Machine-learning estimates, not calculations

Crystal, Case, Method, Remark, Result
polar orthorhombic HfO2, complex of one S atom in place of a host O atom and Li substituting for Hf at nearest-neighbour separation, ML-estimated HSE06, shallow levels aren't counted, E(-1/-3) − E_VBM 2.94 eV
3C-SiC, Ga_Si-V_Si pair, ML-HSE06, shallow levels aren't counted, ε(0/-1) above the valence band maximum 0.69 eV